ML-G0W0 with spin-orbit coupling gives Zn5In2Te8 (P2, #3) a predicted band gap of 1.71 eV. ML-HSE06 with spin-orbit coupling gives Na5Ag5ZnAs4 (Fddd, #70) a predicted band gap of 0.55 eV. ML-HSE06 gives Lu4CuTi2O11 (P4/mmm, #123) a predicted band gap of 2.51 eV. ML-HSEsol gives Tl2SBr2Cl2F2 (C2/c, #15) a predicted band gap of 2.94 eV. ML-HSE06 gives Mn2AlN3 (Cm, #8) a predicted band gap of 0.71 eV. ML-HSE06 predicts that AgKMgSiS4 (I-4, #82) has a predicted band gap of 3.51 eV. ML-evGW0 gives Cd5Te4S (P3m1, #156) a predicted band gap of 1.33 eV. ML-HSE06 predicts that Rb5Tc2O6 (C2/c, #15) has a predicted band gap of 1.55 eV. ML-HSE06+D3 gives Ni9O8(OH)As (P21, #4) a predicted band gap of 2.71 eV. ML-HSE06 predicts that Bi24CoP7S32 (P1) has a predicted band gap of 1.27 eV. ML-HSE06 predicts that Ca2Au7Al3 (P2/m, #10) has a predicted band gap of 0.00 eV. ML-HSE06 gives PtW2Se4 (P-1) a predicted band gap of 0.55 eV. ML-HSE06 gives TiMn2Ge2S8 (C2/m, #12) a predicted band gap of 0.36 eV. ML-HSE06 gives Ba3Zn2PdRu2O10 (Im-3m, #229) a predicted band gap of 1.01 eV. ML-HSE06 gives Ag3Te2Se (Immm, #71) a predicted band gap of 0.00 eV. ML-HSE06 gives Sr2TiVO6 (C2/m, #12) a predicted band gap of 1.95 eV.